Surrogate-model predictions for possibly hypothetical materials.

With ML-HSE06+SOC, we obtain for the Ga₀.₈₇₅In₀.₁₂₅P/AlP heterojunction on a (001) GaAs₀.₁₈₇₅P₀.₈₁₂₅ substrate (remark: this method failed a lab check) a hole barrier from the first layer into the second of 0.6 eV.